1. Ta3SrTe6 [P6322]: ML-hybrid DFT (HSE06) estimated electronic band gap 0.0 eV
2. Na$_3$HS [No. 194]: ML-hybrid DFT (HSE06) estimated electronic band gap 3.9 eV
3. BiCuTe$_2$ [No. 62]: ML-hybrid DFT (HSE06) estimated electronic band gap 0.8 eV
4. K$_5$LiIn$_2$NHS$_5$ [No. 1]: ML-hybrid DFT (HSE06) estimated electronic band gap 3.3 eV
5. ScMg$_2$AsBi [No. 123]: ML-hybrid DFT (HSE06) estimated electronic band gap 0.0 eV
6. Lu$_2$Ag$_3$Au$_3$S$_9$ [No. 87]: ML-hybrid DFT (HSE06) estimated electronic band gap 1.0 eV
7. MgMnWO$_6$ [No. 102]: ML-hybrid DFT (HSE06) estimated electronic band gap 2.4 eV
8. KCo(SeO$_4$)$_2$ [No. 14]: ML-hybrid DFT (HSE06) estimated electronic band gap 3.2 eV
9. AuSc$_2$GaO$_5$ [No. 187]: ML-hybrid DFT (HSE06) estimated electronic band gap 2.7 eV
10. LuWO$_4$Br [No. 129]: ML-hybrid DFT (HSE06) estimated electronic band gap 4.1 eV
11. NiNb$_2$Ge$_2$O$_{10}$ [No. 2]: ML-hybrid DFT (HSE06) estimated electronic band gap 4.2 eV
12. Y$_6$SnSi$_2$Te$_3$ [No. 12]: ML-hybrid DFT (HSE06) estimated electronic band gap 0.0 eV
13. SrCa$_8$V$_2$P$_3$O$_{20}$F$_3$ [No. 22]: ML-hybrid DFT (HSE06) estimated electronic band gap 5.4 eV
14. Ca$_{14}$Te$_2$N$_7$ [No. 166]: ML-hybrid DFT (HSE06) estimated electronic band gap 0.0 eV
15. NbIrTe$_4$ [No. 31]: ML-hybrid DFT (HSE06) estimated electronic band gap 0.0 eV
16. Dy3InS6 [Cmc21]: ML-hybrid DFT (HSE06) (remark: 4f levels left out) estimated electronic band gap 2.9 eV
17. Na$_2$Hf(PO$_4$)$_2$ [No. 4]: ML-GW (G₀W₀@r2SCAN) estimated electronic band gap 8.7 eV
18. V$_2$Ir$_3$Ge [No. 194]: ML-hybrid DFT (HSE06) estimated electronic band gap 0.0 eV
19. LiBa$_2$AuO$_4$ [No. 8]: ML-hybrid DFT (HSE06) estimated electronic band gap 3.2 eV
20. K$_3$GaAg$_2$Se$_3$S [No. 14]: ML-hybrid DFT (HSE06) estimated electronic band gap 2.5 eV
21. Ca$_5$As$_2$Ge [No. 25]: ML-hybrid DFT (HSE06) estimated electronic band gap 0.7 eV
22. As$_2$Se$_2$O$_9$ [No. 9]: ML-hybrid DFT (HSE06) estimated electronic band gap 4.3 eV
23. Li$_7$Ga$_8$Br$_{28}$Cl [No. 11]: ML-hybrid DFT (HSE06) estimated electronic band gap 4.0 eV
24. AuAlBr$_3$Cl [No. 1]: ML-hybrid DFT (HSE06) estimated electronic band gap 3.8 eV